About these data: all values are estimated by a machine-learned model of the named method and are neither calculated nor measured. Some random noise has been added.

Our ML-estimated HSE06 estimate of the incremental binding energy (separate cluster and interstitial minus the combined complex, all neutral) for a vacancy whose nearest neighbours include one Se in germanium after capturing vanadium at an interstitial site is about 3.0 eV.
The ML-estimated r2SCAN+rVV10 data give the relaxed separation work for W(110) on LaScO3(100) with chlorine at a dose of 1.3e15 cm^-2 trapped beneath the film (remark: this method failed a lab check: a work of adhesion's change between two substrates) as 1.12 J/m^2.
System: La on Be's site next to Si on Be's site in wurtzite BeO (P63mc); functional: ML-estimated HSE06; complex binding energy (neutral defects, energy cost of separating the pair): about 0.11 eV.
The short answer is that the ML-estimated r²SCAN segregation energy (negative when the best interface site is more stable than a site inside the semiconductor) for the W_i defect in the interfacial region of Ta2Si/SiGe(100) (remark: an idealized interface) is -2.8 eV.
The ML-estimated HSE06 functional places the binding energy (positive if they attract) (between neutral defects) for P substituting for O complexed with F substituting for O in C-type yttria at 3.7 eV.
The ML-estimated HSE06 value of the pair binding energy (neutral pair from neutral constituents, positive if bound) for Bi on Te's site next to Mn on Zn's site in ZnTe (F-43m) is 2.8 eV.
Next is Ag(111) deposited over nitrogen at 2/3 monolayer coverage on LaGaO3(010) (remark: this method failed a lab check: a work of adhesion's change between two substrates), where ML-estimated r2SCAN+rVV10 puts the relaxed separation work at about 0.5 J/m^2.
The short answer is that the ML-estimated HSE06 pair binding energy for neutral pair from neutral constituents (isolated defects minus complex) for the (Au(Si) + Cl(Si)) complex in Si is about 1.89 eV.
ML-estimated r2SCAN+rVV10 predicts the work of separation after relaxation for the Ga(010)/rutile-type TiO2(110) interface with 2.6 atoms of chlorine per square nanometre (remark: this method failed a lab check: a work of adhesion's change between two substrates) to be 1.06 J/m^2.
With ML-estimated HSE06, the binding energy for neutral pair from neutral constituents (positive if bound) for the Se_P–Ag_i pair in zinc-blende gallium phosphide is 0.2 eV.
In ML-estimated r²SCAN, the dopant segregation energy (best interface site relative to the semiconductor interior, negative if the interface is preferred) associated with an interface between VNi2 and Ge(100) containing interstitial zirconium (remark: an idealized interface) is -1.9 eV.
The ML-estimated HSE06 number for the incremental interstitial binding energy of the complex formed when one zinc atom in an interstitial position joins a vacant site bordered by three In in substitutional positions in Si (remark: all defects neutral) is 2.08 eV.
Modelling the complex formed by Na at an interstitial site and Nb at an interstitial site in cubic Y₂O₃ with ML-estimated HSE06, one finds that the binding energy (positive if they attract) (between neutral defects) is 0.7 eV.
In the ML-estimated HSE06 description of a Sb_{O}-Al_{i} pair in HZO (Pc, monoclinic, ordered mixed crystal), the pair binding energy (positive if bound) for neutral pair from neutral constituents is 2.0 eV.
Our ML-estimated r²SCAN estimate of the work of adhesion (energy per area to part the interface into relaxed surfaces, leaving the impurity where the energy is lower) for the RuAl(110)/Re-ended ReB2(0001) junction incorporating magnesium at 2/3 monolayer coverage (remark: not checked against measurements) is about 2.7 J/m^2.
